Surrogate-model predictions for materials that may not exist (not simulated directly).

[ML-r2SCAN+rVV10] R-3m LiCoO2(10-14) on P-4m2 Ga2AsP(100) [zincblende (110)], fit 2: shortest interatomic distance across the interface = 1.92 angstrom
[ML-r2SCAN+rVV10 with HSE06 band edges] silicon monophosphide (C2/m), Se replacing P, at the allowed chemical potentials that minimize its formation energy (remark: further charges may be stable): formation energy in the -1 charge state with the Fermi level at the valence band maximum = 2.84 eV
[ML-r2SCAN+rVV10] HgNi3S4 (C2): maximum on-site magnetic moment = 1.25 μB
[ML-DFT (r2SCAN)] La2Pt4Ag3Sb (P-4m2): minimum unscreened ħω_p over polarizations = 2.45 eV
[ML-DFT (r2SCAN)] Sc4CoCu2Zn (R-3m): saturation magnetic polarisation Js = 0.017 T
[ML-r2SCAN+rVV10 shifted to the HSE06 gap] AmHBrCl (P-3m1): optical constant n at 589 nm = 2.05
[ML-DFT (r2SCAN)] Zr3MoN5 (Cm): absorption cross section per particle volume (C_abs/V) for a small sphere immersed in water, 700 to 1350 nm = 6.80 μm²/μm³
[ML-r2SCAN+rVV10] RbTlAg2S2 (P-3m1): effective mass of holes in the c direction = 4.0 m_0